Surrogate-model predictions

P63/mmc Re(0001) on P-62m Pd2Si(10-10) / ML-predicted r2SCAN+rVV10 / work of separation: 3.86 J/m²
Ta-terminated TaN(0001) (ε-TaN structure) covered by Ce(111) / ML-predicted r2SCAN+rVV10 (remark: this method has passed no lab check, and failed one on pairs that react) / work of separation: 3.99 J/m²
hexagonal Ti(10-11) grown on tetragonal Ba2Nb5O9(001) / ML-predicted r2SCAN+rVV10 / work of separation: 2.99 J/m²
tetragonal TiAl3(112) grown on tetragonal Mo5Si3(101) / ML-predicted r2SCAN+rVV10 / work of separation: 3.78 J/m²
orthorhombic Sr2Ge(100) grown on antifluorite Be2C(111) / ML-predicted r2SCAN+rVV10 / work of separation: 0.58 J/m²
hexagonal Mg(10-10) grown on orthorhombic RuB2(110) / ML-predicted r2SCAN+rVV10 / work of separation: 2.62 J/m²
P213 PtAl(100) on P4/nmm Ta2Se(001) / ML-predicted r2SCAN+rVV10 / work of separation: 0.96 J/m²
hexagonal WB2(0001) grown on orthorhombic TlI(010) / ML-predicted r2SCAN+rVV10 (remark: this method failed a lab check: work of separation) / work of separation: 1.21 J/m²
Fd-3m LaMg2(111) on Im-3m Na(111) / ML-predicted r2SCAN+rVV10 / work of separation: 1.12 J/m²
hexagonal WC(10-11) grown on tetragonal TaAs(103) / ML-predicted r2SCAN+rVV10 / work of separation: 2.92 J/m²
cubic CsF(100) grown on cubic CsH(100) / ML-predicted r2SCAN+rVV10 / work of separation: 0.17 J/m²
β′-NbRu(101) grown on fcc Th(111) / ML-predicted r2SCAN+rVV10 / work of separation: 3.4 J/m²
B2 TbMg(110) grown on cubic PbS(100) / ML-predicted r2SCAN+rVV10 (remark: this method failed a lab check: work of separation) / work of separation: 1.96 J/m²
hexagonal WN(10-12) grown on perovskite Ti3AlC(100) / ML-predicted r2SCAN+rVV10 / work of separation: 4.77 J/m²
orthorhombic Bi2GeO5(100) grown on rock-salt LiF(100) / ML-predicted r2SCAN+rVV10 / work of separation: 0.53 J/m²
cubic MgAg(100) grown on trigonal BaMg2P2(0001) / ML-predicted r2SCAN+rVV10 (remark: this method failed a lab check: work of separation) / work of separation: 1.19 J/m²
P63/mmc Zr2InN(0001) on I-42d CuAlTe2(103) / ML-predicted r2SCAN+rVV10 (remark: this method failed a lab check: work of separation) / work of separation: 2.37 J/m²
tetragonal Sn(101) grown on SiC(100) (F-43m) / ML-predicted r2SCAN+rVV10 (remark: this method failed a lab check: work of separation) / work of separation: 3.31 J/m²
AuCu3-type TmIn3(100) grown on orthorhombic Hf3AlN(010) / ML-predicted r2SCAN+rVV10 / work of separation: 3.15 J/m²
I-42d ZnCN2(100) on P63mc BeO(10-10) / ML-predicted r2SCAN+rVV10 / work of separation: 0.69 J/m²
hexagonal Cd(10-10) grown on orthorhombic TiGe2(111) / ML-predicted r2SCAN+rVV10 / work of separation: 1.13 J/m²
trigonal Ag2F(01-11) grown on orthorhombic ZrSi(001) / ML-predicted r2SCAN+rVV10 / work of separation: 2.27 J/m²
perovskite SrBiO3(011) grown on loellingite FeAs2(001) / ML-predicted r2SCAN+rVV10 / work of separation: 1.59 J/m²
hexagonal Zr(0001) grown on rhombohedral PdCoO2(01-12) / ML-predicted r2SCAN+rVV10 / work of separation: 4.32 J/m²